compound & space group & theory & remark & result \\
\hline
CuBi2 & Pca2_1 & ML-HSE06 & - & predicted band-gap energy 0.00 eV \\
(Be,La)Ox-inserted amorphous SiO2/HfO2 (inserted cations: 50% Be, 50% La) & - & ML-r2SCAN & a learned potential made the glass; this method failed a lab check; the HfO2 is largely crystalline & ΔVT -0.354 V \\
Sc3Sr deposited on amorphous Al2O3 & - & ML-r2SCAN & a learned potential made the glass & unrelaxed work of separation 3.40 J/m² \\
RuSb deposited on amorphous ZrO2, interfacial oxygen 4.5 nm⁻² & - & ML-r2SCAN & a learned potential made the glass; this method failed a lab check & effective work function (EWF) 4.98 eV \\